Approximate values: calculated results with some random noise added.

Method: approximate r2SCAN; property: maximum saddle-point energy of jumps in which the solute moves; structure: the Mg–vacancy pair moving on the Al sublattice in θ-Al<sub>2</sub>O<sub>3</sub> (C2/m, no. 12, charge state -4); value: about 2.25 eV.
[approximate HSE06] The maximum saddle-point energy of jumps in which the solute moves for the S–vacancy pair moving on the O sublattice in polar orthorhombic HfO<sub>2</sub> (Pca2<sub>1</sub>, no. 29, charge state 0) (remark: At the highest saddle the closed shell isn't the lowest electronic state) is 2.0 eV.
The maximum saddle-point energy of jumps in which the solute moves for N migration by the vacancy mechanism in SiC (F-43m, 3C, on C's site, paired with a vacancy of C, charge +2, unpaired electrons: 1), according to approximate HSE06, is 4.39 eV.
The entry for the Zn–vacancy pair moving on the Al sublattice in θ-Al<sub>2</sub>O<sub>3</sub> (C2/m, no. 12, charge state -4) (remark: The guest and the vacancy have formal charges of one sign, so they may repel, and be kept together only by the definition) records the approximate HSE06 maximum saddle-point energy of jumps in which the solute moves as 2.29 eV.
According to approximate HSE06, the maximum saddle-point energy of jumps in which the solute moves for the C–vacancy pair moving on the O sublattice in hexagonal La<sub>2</sub>O<sub>3</sub> (P-3m1, no. 164, charge state 0) equals about 1.1 eV.
In approximate HSE06, the maximum saddle-point energy of jumps in which the solute moves associated with the Si–vacancy pair moving on the Zn sublattice in zinc-blende TeZn (F-43m, no. 216, charge state 0) is 1.98 eV.
